Every entry in this file is a machine-learned estimate of what the listed functional would return, not a calculated or measured result. Some random noise has been added.

We report the estimated r²SCAN bulk-to-interface segregation energy for an interface between La (fcc) and Si (111) containing a single F interstitial (remark: an idealized interface) as -4.2 eV.
Our estimated r²SCAN estimate of the bulk-to-interface segregation energy for a single S atom replacing Si at the interface that Si (001) forms with amorphous ErLaO3 (remark: an idealized interface; a learned potential made the glass) is -1.7 eV.
Checked the estimated r²SCAN interfacial dopant segregation energy for an interstitial B atom located at the Si (001)/amorphous TiO2 boundary (remark: an idealized interface; a learned potential made the glass) and got -2.5 eV.
Here the segregation energy (negative when the best interface site is more stable than a site inside the semiconductor) for Zn on the Si sublattice in the interfacial region of TiAl2 (relaxed from COD 1528043)/Si (111) (remark: an idealized interface) is given by estimated r²SCAN as -2.18 eV.
